Machine-learning estimates for possibly hypothetical materials (not simulated directly):

With ML-r2SCAN with HSE06 band edges, we obtain for Cl on S's site in Cu3NbS4 (P-43m) (in the growth that favours it most) (remark: further charges may be stable) a formation energy (EF = Eg/2) of 1.2 eV.

With ML-r2SCAN+rVV10 with HSE06 band edges, we obtain for a Sr substitutional on Ag (SrAg) in CaLaAgTe3 (P2_1/m, monoclinic) (growth conditions giving the lowest defect formation energy) (remark: further charges may be stable) a formation energy (EF = Eg/2) of 2.5 eV.